Estimates, from a fitted model

Each compound, then its ML-estimated Young's modulus E [GPa]
La1 Mg4 P12: 100
Bi2 Zn3: 40
Er2 Ge6 Lu2 O21 Yb2: 170
Fe2.73Sc0.1O4: 210
Fe0.9Os0.1Si: 310
Pt0.96Ir0.04: 170
Cd1 Nb1 O3: 160
BeFe: 260
CuOsSO (P4/nmm): 110
Eu1 H6 N4 Ti6: 220
K2 O22 S7: 23
Gd2BaAl2O7: 230
Ba0.92Ni4Sb8.46Sn3.54: 110
W3Fe0.92Ni0.08: 350
C1 Ti2 V1: 220
Ge0.02Si0.98O2: 90